Machine-learning estimates, not calculations

zinc-blende AlSb(111)B covered by hexagonal Pt2B(0001) by ML-r²SCAN+rVV10 (remark: this method failed a lab check: work of separation) -> work of interfacial separation 2.5 J/m2
hexagonal ZrNi3(0001) covered by monoclinic TaAs2(10-1) by ML-r²SCAN+rVV10 -> work of interfacial separation 2.7 J/m2